Machine-learning estimates, not calculations

At the ML-predicted r²SCAN+rVV10 level, a tetragonal MoO2(100)/tetragonal CuBS2(101) stack (remark: this method failed a lab check: work of separation) shows a work of separation W_sep of 0.8 J m⁻².

According to ML-predicted r²SCAN+rVV10, a tetragonal TiAlN2(001) [rock salt (100)]/rhombohedral MoB2(10-11) stack has a work of separation W_sep of 3.19 J m⁻².

According to ML-predicted r²SCAN+rVV10, a cubic HoTe(100)/cubic TiN(100) stack has a work of separation W_sep of 1.05 J m⁻².

According to ML-predicted r²SCAN+rVV10, a tetragonal CoPt(100)/cubic NdZn(110) stack has a work of separation W_sep of 3.97 J m⁻².